Provenance: each value below was estimated by a machine-learned model emulating the named method, and none was calculated or measured. Some random noise has been added.

We consider Ni(001) deposited over Mn at a coverage of 1/2 ML on TiN(001) (rock salt structure) (remark: this method has passed no lab check, and failed one on pairs that react), for which the ML-r2SCAN+rVV10 relaxed work of separation (cost per unit area of detaching the film, with the impurity on the more favourable face) is 3.3 J/m².
Result for the Cu(111)/Ru-ended RuSi(111) (caesium chloride structure) junction incorporating N at 2/3 monolayer coverage (remark: this method has passed no lab check, and failed one on pairs that react), ML-r2SCAN+rVV10 level, work of separation after relaxation: 0.9 J/m².
Result for Rh(111) bonded to zabuyelite-type Li2CO3(001) with F impurities at 9.7e14 cm⁻² in between (remark: this method failed a lab check: a work of adhesion's change between two substrates), ML-r2SCAN+rVV10 level, relaxed interfacial work of separation: 0.6 J/m².
Note on PtSi(011) (MnP structure) coated with Rh(111), with 0.25 ML of S at the boundary (remark: not checked against measurements): relaxed work of separation with ML-r2SCAN is 1.8 J/m².
The entry for a film of Ti(0001) on Al-ended 211 MAX-type Ti2AlC(0001) with B at 3.5 atoms per nm² at the interface (remark: this method has passed no lab check, and failed one on pairs that react) records the ML-r2SCAN+rVV10 relaxed work of adhesion as about 3.7 J/m².
The ML-r2SCAN+rVV10 data give the work of separation (relaxed separated slabs minus the joined interface, per unit area, with the impurity on its preferred side) for a film of Os(0001) on BeO(11-20) (wurtzite structure) with O at a dose of 1.2e15 cm^-2 at the interface (remark: this method failed a lab check: a work of adhesion's change between two substrates) as 0.3 J/m².
The ML-r2SCAN+rVV10 prediction for the interfacial work of separation of the Pt(111)-on-LaInO3(001) (orthorhombic perovskite structure) interface carrying O at a dose of 1.2e15 cm^-2 (remark: this method failed a lab check: a work of adhesion's change between two substrates) is 1.2 J/m2.
ML-r2SCAN+rVV10 relaxed separation energy per unit area for an interface holding 3.3e14 O atoms per square centimetre between Sb(0001) and C-ended ζ-Fe2N-type W2C(110) (remark: this method has passed no lab check, and failed one on pairs that react): about 0.9 J/m².
We report the ML-r2SCAN work of separation (relaxed, with the impurity staying on whichever surface gives the lower energy) for the Ta(110)/ZrO2-ended BaZrO3(001) (cubic perovskite structure) interface with a sheet density of 5.7e14 O atoms per cm² (remark: not checked against measurements) as 0.90 J/m2.
If you need the work of separation after relaxation for V-ended cubic perovskite-type SrVO3(001) coated with Sn(100), with 13.7 atoms/nm² of P at the boundary (remark: not checked against measurements), ML-r2SCAN gives 0.7 J/m².
Note on the RuAl(110)/MnP-type NiGe(011) junction incorporating H at a dose of 2.1e14 cm^-2 (remark: not checked against measurements): relaxed work of separation (impurity left on the energetically preferred surface) with ML-r2SCAN is 2.4 J/m2.
The ML-r2SCAN prediction for the relaxed separation work of the Nb(110)/Ta-ended CuAl2-type Ta2B(001) boundary decorated with 4.5e14 atoms/cm² of B (remark: not checked against measurements) is about 4.5 J/m2.
ML-r2SCAN+rVV10 puts the work of separation after relaxation for CuZn(110) on FeSi-type CoSi(110) with 0.61 ML of F trapped beneath the film (remark: this method has passed no lab check, and failed one on pairs that react) at 0.6 J/m².
For Ti(0001) on VSi-ended V3Si(001) (A15 structure) with a sheet density of 6.4e14 Cl atoms per cm² between them (remark: this method has passed no lab check, and failed one on pairs that react), the ML-r2SCAN+rVV10 relaxed work of separation is 1.0 J/m2.
